Estimated by a model fitted to DFT

At the estimated r²SCAN+rVV10 level, gallium(001) [Cmce] on indium arsenide (111)A [F$\bar{4}$3m] (remark: this method failed a lab check: work of separation) shows a work of separation per unit area of 1.27 J m⁻².
At the estimated r²SCAN+rVV10 level, a lithium(110)/YLF(101) (scheelite type) stack (remark: this method failed a lab check: a work of adhesion's change between two substrates) shows an interface separation energy of 0.73 J m⁻².
According to estimated r²SCAN+rVV10, Cmcm ZrSi(111) on R3c LiTaO3(11-20) (remark: this method failed a lab check: work of separation) has a work of separation per unit area of 1.42 J m⁻².
According to estimated r²SCAN+rVV10, nickel disilicide (111) [Fm$\bar{3}$m] on scandium trialuminide (111) [Pm$\bar{3}$m] has a work of separation per unit area of 2.13 J m⁻².
At the estimated r²SCAN+rVV10 level, YMg(110) [Pm$\bar{3}$m] on lead titanate (100) [P4mm] (remark: this method failed a lab check: work of separation) shows a work of separation per unit area of 2.46 J m⁻².
According to estimated r²SCAN+rVV10, zirconium trialuminide (001) [I4/mmm] on gallium arsenide (100) [F$\bar{4}$3m] (remark: this method failed a lab check: work of separation) has a work of separation per unit area of 1.94 J m⁻².
At the estimated r²SCAN+rVV10 level, hafnium carbide (100) [Fm$\bar{3}$m] on potassium chloride (100) [Fm$\bar{3}$m] (remark: this method failed a lab check: work of separation) shows a work of separation per unit area of 0.33 J m⁻².
At the estimated r²SCAN+rVV10 level, molybdenum dioxide (010) [P2$_1$/c] on ZrW$_2$(111) [Fd$\bar{3}$m] shows a work of separation per unit area of 4.06 J m⁻².
According to estimated r²SCAN+rVV10, Ru$_2$B$_3$(10$\bar{1}$2) [P6$_3$/mmc] on PrCd(100) [Pm$\bar{3}$m] has a work of separation per unit area of 3.57 J m⁻².
According to estimated r²SCAN+rVV10, NdZn(111) [Pm$\bar{3}$m] on CoGa$_3$(001) [P4$_2$/mnm] has a work of separation per unit area of 2.75 J m⁻².
At the estimated r²SCAN+rVV10 level, scandium digermanide (021) [Cmcm] on lithium iodide (110) [Fm$\bar{3}$m] (remark: this method failed a lab check: work of separation) shows a work of separation per unit area of 0.48 J m⁻².
According to estimated r²SCAN+rVV10, BaNbO$_3$(111) [Pm$\bar{3}$m] on molybdenum mononitride (11$\bar{2}$0) [P6$_3$mc] has a work of separation per unit area of 4.11 J m⁻².
At the estimated r²SCAN+rVV10 level, P63/mmc Ti2GaN(0001) on Pm-3m YPd3(110) shows a work of separation per unit area of 4.5 J m⁻².
According to estimated r²SCAN+rVV10, Ru$_5$Si$_3$(100) [Pbam] on ScNi$_2$(111) [Fd$\bar{3}$m] has a work of separation per unit area of 4.6 J m⁻².
At the estimated r²SCAN+rVV10 level, Fm-3m Be2C(111) on I4/mmm Th2N2Te(103) shows a work of separation per unit area of 1.01 J m⁻².
According to estimated r²SCAN+rVV10, holmium monotelluride (100) [Fm$\bar{3}$m] on magnesium(10$\bar{1}$0) [P6$_3$/mmc] has a work of separation per unit area of 0.97 J m⁻².
At the estimated r²SCAN+rVV10 level, CoPt(001) [P4/mmm] on actinium dihydride (110) [Fm$\bar{3}$m] shows a work of separation per unit area of 1.87 J m⁻².
At the estimated r²SCAN+rVV10 level, zirconium(0001) [P6$_3$/mmc] on YPt$_3$(100) [Pm$\bar{3}$m] shows a work of separation per unit area of 5.71 J m⁻².
According to estimated r²SCAN+rVV10, a molybdenum(110)/calcium zirconate (001) (orthorhombic perovskite type) stack (remark: this method failed a lab check: a work of adhesion's change between two substrates) has an interface separation energy of 2 J m⁻².
According to estimated r²SCAN+rVV10, hafnium(10$\bar{1}$1) [P6$_3$/mmc] on lanthanum scandate (100) [Pnma] (remark: this method failed a lab check: work of separation) has a work of separation per unit area of 2.06 J m⁻².
According to estimated r²SCAN+rVV10, CsHgF$_3$(110) [Pm$\bar{3}$m] on Ho$_2$O$_2$Se(01$\bar{1}$1) [P$\bar{3}$m1] has a work of separation per unit area of 1.16 J m⁻².
According to estimated r²SCAN+rVV10, potassium(111) [Im$\bar{3}$m] on NbIr(101) [P4/mmm] has a work of separation per unit area of 1.11 J m⁻².
According to estimated r²SCAN+rVV10, lithium(111) [Im$\bar{3}$m] on pentatungsten trisilicide (110) [I4/mcm] has a work of separation per unit area of 2.45 J m⁻².
At the estimated r²SCAN+rVV10 level, SrPd$_2$(111) [Fd$\bar{3}$m] on lanthanum gallate (110) [Pnma] (remark: this method failed a lab check: work of separation) shows a work of separation per unit area of 1.68 J m⁻².
At the estimated r²SCAN+rVV10 level, a CuPd(110)/TaN-terminated ditantalum nitride (10$\bar{1}$1) (ε-Fe2N type) stack (remark: this method has passed no lab check, and failed one on pairs that react) shows an interface separation energy of 3.16 J m⁻².
According to estimated r²SCAN+rVV10, Fd-3m La2Zr2O7(110) on P21/m HfSe3(001) has a work of separation per unit area of 0.31 J m⁻².
According to estimated r²SCAN+rVV10, a hafnium(0001)/lithium metasilicate (100) (lithium metasilicate type) stack (remark: this method failed a lab check: a work of adhesion's change between two substrates) has an interface separation energy of 0.97 J m⁻².
According to estimated r²SCAN+rVV10, hafnium oxide (110) [Pca2$_1$] on aluminum fluoride (10$\bar{1}$4) [R$\bar{3}$c] has a work of separation per unit area of 2.23 J m⁻².
At the estimated r²SCAN+rVV10 level, scandium monogermanide (010) [Cmcm] on copper(I) sulfide (101) [P4$_3$2$_1$2] (remark: this method failed a lab check: work of separation) shows a work of separation per unit area of 1.69 J m⁻².
At the estimated r²SCAN+rVV10 level, SrPd$_5$(0001) [P6/mmm] on lithium(110) [Im$\bar{3}$m] shows a work of separation per unit area of 3 J m⁻².
At the estimated r²SCAN+rVV10 level, copper cadmium germanium sulfide (010) [Pmn2$_1$] on gallium nitride (10$\bar{1}$0) [P6$_3$mc] shows a work of separation per unit area of 0.74 J m⁻².
According to estimated r²SCAN+rVV10, a CuPd(110)/magnesium titanate (0001) (ilmenite type) stack (remark: this method failed a lab check: a work of adhesion's change between two substrates) has an interface separation energy of 0.99 J m⁻².